Machine-learning estimates for known or invented materials

ML-r2SCAN meta-GGA run on Ta5Tc3 [Im-3m] finished: K_0 = 257 GPa
ML-r2SCAN meta-GGA run on Th4HC2SbO [P63mc] finished: K_0 = 118 GPa
ML-r2SCAN meta-GGA run on GaIn2Te3 [C2/m] finished: K_0 = 14.5 GPa
ML-r2SCAN meta-GGA run on Co2RuIr [Imm2] finished: K_0 = 260 GPa